## NiAgAs₂ (space group P3̄m1)
ML-r²SCAN results
minimum unscreened plasma frequency: 4.2 eV

## Ti₂GaSi₆C (space group P4mm)
ML-r²SCAN results
minimum unscreened plasma frequency: 1.9 eV

## SrMgIn₇ (space group P4/mbm)
ML-r²SCAN results
minimum unscreened plasma frequency: 4.6 eV

## La₈Ge₅P (space group I4̄)
ML-r²SCAN results
minimum unscreened plasma frequency: 1.3 eV

## Ni₂RuPd (space group I4̄m2)
ML-r²SCAN results
minimum unscreened plasma frequency: 3.7 eV

## Ti₄TaTe₈ (space group C2/m)
ML-r2SCAN+rVV10 results
minimum unscreened plasma frequency: 1.0 eV

## FeGaB (space group Cmcm)
ML-r²SCAN results
minimum unscreened plasma frequency: 2.3 eV

## Ba₃Al₆V₇IrPt₃Au₃ (space group Pmmn)
ML-r²SCAN results
minimum unscreened plasma frequency: 0.6 eV

## Ba₂Ca₂Fe₁₅ (space group R3̄m)
ML-r²SCAN results
minimum unscreened plasma frequency: 2.3 eV

## Fe₂Ni₅Cu₅ (space group R3m)
ML-r²SCAN results
minimum unscreened plasma frequency: 5.2 eV

## Y3RuGe2 (space group Pnma)
ML-r²SCAN results
minimum unscreened plasma frequency: 1.1 eV

## Sr₂Pd₆BiAs (space group C2/m)
ML-r²SCAN results
minimum unscreened plasma frequency: 2.5 eV

## MgRu₅Si₄ (space group P4/mmm)
ML-r²SCAN results
minimum unscreened plasma frequency: 3.6 eV

## La₃Pt₃Zn (space group Cmcm)
ML-r²SCAN results
minimum unscreened plasma frequency: 2.4 eV

## La₃PtN (space group P4/mbm)
ML-r2SCAN+rVV10 results
minimum unscreened plasma frequency: 2.6 eV

## OSn₂Si₃ (space group I4/mmm)
ML-r²SCAN results
minimum unscreened plasma frequency: 1.7 eV

## MgMnAu4 (space group P4/mmm)
ML-r2SCAN+rVV10 results
minimum unscreened plasma frequency: 5.4 eV

## ScMg₂AgZn (space group I4mm)
ML-r²SCAN results
minimum unscreened plasma frequency: 5.0 eV

## ZrMoP (space group P6̄m2)
ML-r²SCAN results
minimum unscreened plasma frequency: 3.5 eV

## Ga₄Fe₆P₅O₃₀ (space group Amm2)
ML-r2SCAN+U results
minimum unscreened plasma frequency: 0.1 eV

## SmB₂Ge₂ (space group P4/mbm)
ML-r²SCAN results
minimum unscreened plasma frequency: 3.8 eV

## CaLa₂Al₂Zn₉Pt (space group P1)
ML-r²SCAN results
minimum unscreened plasma frequency: 2.9 eV

## SrMg₃In₂ (space group Pnma)
ML-r²SCAN results
minimum unscreened plasma frequency: 2.3 eV

## La₈Cu₂Fe₃ (space group P6/mmm)
ML-r²SCAN results
minimum unscreened plasma frequency: 1.8 eV